Wherever a method is named below, the value is a machine-learned estimate of what it would give, not a calculation or measurement. Some random noise has been added.

ML-r2SCAN best-site segregation energy for the PtGe (MnP type)/Si(001) interface with S on the Si sublattice (remark: an idealized interface): -1.7 eV.
Going by ML-r2SCAN, the interfacial segregation energy (energy at the preferred interface site, taking the semiconductor interior as zero) for one N atom in place of a host Ge atom at an interface site in the Cd/Ge(001) stack (remark: an idealized interface) should be about -0.81 eV.
Density functional theory with ML-r2SCAN puts the interfacial dopant segregation energy for the B-on-Si substitution at the interface that SiGe(001) forms with Nb (remark: an idealized interface) at about -1.0 eV.
Question: For Ag at an interstitial site at the interface of Si(001) with an overlayer of VN (rock salt) (remark: an idealized interface), what is the segregation energy (energy change on moving the dopant from inside the semiconductor to its most stable interface site) in ML-r2SCAN? Answer: about -1.5 eV.
